# Neural-network predictions

We ran ML-r2SCAN on K2Fe3Ag2Sn3S6 (C2/m) and found that its estimated band-gap energy is 0.29 eV.
When Ge on the As site in diarsenic pentoxide (P41212) is calculated with ML-DD-RSH-CAM (remark: further charges may be stable), the (0/+) donor level above the valence band is 1.45 eV.
We ran ML-r2SCAN on the zirconium germanide Zr5Ge3 (I4/mcm) and found that its bulk modulus B0 is 127 GPa.
We ran ML-r2SCAN on Ac and Os on each other's sites in Ac6OsO12 (R-3) (charge: 0) and found that its antisite pair formation energy (nearby sites) is 2.47 eV.
We ran ML-r2SCAN+rVV10 on a cubic CdTe(110)/tetragonal InGaSb2(100) [zincblende (110)] junction (remark: this method failed a lab check) and found that its work of separation is 0.91 J/m².
We ran ML-r2SCAN+rVV10 on BL BiAgSb2S6 (remark: this method failed a lab check) and found that its work of separation is 0.343 J/m².
We ran ML-r2SCAN on intermetallic Rh5Pt3 (Cmmm) and found that its ħω_p is 7.86 eV.
When the interface of Cd0.5Zn0.5Se with Al0.875In0.125As, (001) orientation, at the in-plane lattice constant of InP is calculated with ML-HSE06 + spin-orbit coupling (remark: this method failed a lab check), the valence-band edge of Zn0.5Cd0.5Se above that of In0.125Al0.875As is -0.57 eV.
When antisite Sb on the In sublattice in In3SbSe6 (P-1) (in the growth environment that most promotes this defect) is calculated with ML-r2SCAN+rVV10 with HSE06 band edges (remark: further charges may be stable), the formation energy (EF = Eg/2) is 0.22 eV.
We ran ML-r2SCAN+rVV10 on the silver magnesium bromide Ag6MgBr8 (Fm-3m) and found that its me* is 0.245 m₀.
When Cs2PbC14Bi6 (P6/m) is calculated with ML-PBEsol, the resistivity ρ at 300 K is 19.1 μΩ-cm.
We ran ML-r2SCAN on a neutral Tm vacancy in Tm3RuAu2 (P4/mmm) (Tm-rich) and found that its E_f is 2.82 eV.
When the sodium uranium titanium oxide Na2UTiO6 (P21/c) is calculated with ML-r2SCAN+rVV10 (remark: without LO-TO splitting), the highest-frequency Γ mode without LO–TO splitting is 832 1/cm.
When the scandium rhodium phosphide Sc4RhP14 (P4/mnc) is calculated with ML-r2SCAN, the ħω_p is 2.20 eV.
When amorphous Si61Al27La8Sr4 oxide is calculated with ML-r2SCAN (remark: a learned potential made the glass), the static dielectric constant ε0 is 6.50.
We ran ML-r2SCAN on Sc4AsSe2 (Cmcm) and found that its modulus of rigidity is 40.3 GPa.